Neural-network predictions for materials that may not exist (not first-principles results).

Ca₄Mn₃FeSi₈O₂₄ (P1) by ML-r2SCAN+U → B0 116 GPa
Ca₃In₂Si₃O₁₂ garnet by ML-r²SCAN → B0 141 GPa
Bi₂SbTaO₈ (P1̄) by ML-r2SCAN+rVV10 → B0 120 GPa
Sr₂Ca₃Mg₁₀As₁₀ (P2₁) by ML-r2SCAN+rVV10 → B0 53 GPa